Approximate values from a learned model for known or invented materials (not first-principles results)

- Y₂CoPt₃B₄ (P4̄m2, no. 115): ML-DFT (r2SCAN) resistivity times mean free path 17.0 ×10⁻¹⁶ Ω m²
- LaAgAs₂ (Fmm2, no. 42): ML-DFT (r2SCAN) resistivity times mean free path 46.4 ×10⁻¹⁶ Ω m²
- Ta2NiSe7 (C2/m): ML-r²SCAN+rVV10 resistivity times mean free path 120 ×10⁻¹⁶ Ω m²
- Ca₂AgSn₃ (P321, no. 150): ML-DFT (r2SCAN) resistivity times mean free path 35.0 ×10⁻¹⁶ Ω m²
- ZrAu₃Al₂ (P6₃/mmc, no. 194): ML-DFT (r2SCAN) resistivity times mean free path 19.0 ×10⁻¹⁶ Ω m²
- Ba₂Zn₇Ge (P4̄m2, no. 115): ML-DFT (r2SCAN) resistivity times mean free path 17.2 ×10⁻¹⁶ Ω m²
- YGa₅Pd₄Rh₂ (Cmmm, no. 65): ML-DFT (r2SCAN) resistivity times mean free path 14.4 ×10⁻¹⁶ Ω m²
- Ca₂PdPt₄Cu₃ (P4̄m2, no. 115): ML-DFT (r2SCAN) resistivity times mean free path 18.9 ×10⁻¹⁶ Ω m²
- YSc3Ni4 (R-3m): ML-DFT (r2SCAN) resistivity times mean free path 10.8 ×10⁻¹⁶ Ω m²
- YNb₆Sn₆ (Immm, no. 71): ML-DFT (r2SCAN) resistivity times mean free path 38.8 ×10⁻¹⁶ Ω m²
- Sc2IrAu (I4/mmm): ML-DFT (r2SCAN) resistivity times mean free path 10.6 ×10⁻¹⁶ Ω m²
- Yb₂CdGe₂ (P4/mbm, no. 127): ML-DFT (r2SCAN) resistivity times mean free path 19.8 ×10⁻¹⁶ Ω m²
- ZnNi₂S₄ (Fd3̄m, no. 227): ML-DFT (r2SCAN) resistivity times mean free path 33.8 ×10⁻¹⁶ Ω m²
- Sr₁₀Be₂Zn₂BiSb (Pm, no. 6): ML-DFT (r2SCAN) resistivity times mean free path 80 ×10⁻¹⁶ Ω m²
- PbOsO₃ (Pnma, no. 62): ML-DFT (r2SCAN) resistivity times mean free path 24.2 ×10⁻¹⁶ Ω m²
- Y₅Si₂Bi (Cmmm, no. 65): ML-DFT (r2SCAN) resistivity times mean free path 36.4 ×10⁻¹⁶ Ω m²
- La3VTe2 (Fddd): ML-r²SCAN+rVV10 resistivity times mean free path 66 ×10⁻¹⁶ Ω m²
- TiSi (P4/nmm, no. 129): ML-DFT (r2SCAN) resistivity times mean free path 21.9 ×10⁻¹⁶ Ω m²
- Sr₂Ir₂Ga₂B (C2/m, no. 12): ML-DFT (r2SCAN) resistivity times mean free path 23.6 ×10⁻¹⁶ Ω m²
- BaY(InO₃)₂ (R3̄m, no. 166): ML-DFT (r2SCAN) resistivity times mean free path 58.5 ×10⁻¹⁶ Ω m²
- Sc4CuGa12 (Im-3m): ML-DFT (r2SCAN) resistivity times mean free path 18.0 ×10⁻¹⁶ Ω m²
- Sc6PtGa2 (P-62m): ML-r²SCAN+rVV10 resistivity times mean free path 22.9 ×10⁻¹⁶ Ω m²
- Ga₃SnC (Cmcm, no. 63): ML-DFT (r2SCAN) resistivity times mean free path 16.8 ×10⁻¹⁶ Ω m²
- Hf₂Pt₉As (C2/c, no. 15): ML-DFT (r2SCAN) resistivity times mean free path 31.6 ×10⁻¹⁶ Ω m²